These calculated values have been blurred a little, so none is exact.

For a system consisting of Zr in Al at 450 K, the approximate r2SCAN free energy change per solute atom on segregation from the bulk to grain boundaries is about -0.41 eV.
The approximate HSE06 result for the binding energy E$_{b}$ (V$_{\mathrm{Mo}}$[−] + V$_{\mathrm{Mo}}$[−] → (V$_{\mathrm{Mo}}$-V$_{\mathrm{Mo}}$)[2−], energy cost of separating the pair) of a vacancy–vacancy defect pair (V$_{\mathrm{Mo}}$–V$_{\mathrm{Mo}}$) in 2H-MoS$_{2}$ (#194) (remark: v_Mo–v_Mo can rearrange into a lower defect) is 2.15 eV.
Approximate HSE06 + SOC conduction-band offset (second layer minus the first layer) for the junction between Ge and In$_{0.25}$Al$_{0.75}$As$_{0.25}$P$_{0.75}$ grown on Ge(110) (remark: this method failed a lab check: barrier for electrons): about -0.1 eV.
What does approximate r2SCAN give for the 3D migration energy E$_{m}$ (upper bound) of migration of the Sn interstitial in θ-Al$_{2}$O$_{3}$ (#12, charge state 0)? about 2.96 eV.
Approximate HSE06 puts the (4+/3+) transition level above the valence band for S on N's site next to a vacancy of N in wurtzite AlN (P63mc) (remark: S_N–v_N(+4) may not be converged) at about 0.5 eV.
In approximate r2SCAN, the peak energy of the highest guest-atom jump associated with Cu migration by the vacancy mechanism in ZnTe (F-43m, zinc-blende, on Zn's site, paired with a vacancy of Zn, charge -2, unpaired electrons: 1) (remark: At the lowest form or the saddle a carrier is only weakly bound, and spreads over much of the supercell) is 1.4 eV.
We consider La on Hf's site next to Ta on Hf's site in HfZrO4 (Pc, an ordered alloy) (remark: the host may rearrange around La_Hf–Ta_Hf(+2)), for which the approximate r2SCAN (2+/+) double donor level above the valence band is 0.08 eV.
The approximate HSE06 prediction for the valence-band offset (Si$_{0.75}$Ge$_{0.25}$ minus Si) of the Si$_{0.75}$Ge$_{0.25}$/Si(001) heterointerface (remark: the alloy is an ordered stand-in) is 0.29 eV.
Evaluating the energy at an interstitial site in the interface with respect to the main interfacial site for Cl (interstitial) at the boundary between the GaAs layer and the underlying Ge(110) (1.46×10¹⁴ per cm²) with approximate r2SCAN gives 0.0 eV.
The value we adopt for the approximate r2SCAN+rVV10 with HSE06 band edges conduction-band offset (top layer minus the bottom layer) of BiTeCl/MoTe$_{2}$ bilayer (remark: unreliable, as it has next to no gap) is -1.53 eV.
